Estimated by a model fitted to DFT

## Cmc21 Bi2GeO5(100) on I-4 ZnGa2Se4(100)
estimated r2SCAN+rVV10 results
W_sep: 0.42 J m⁻²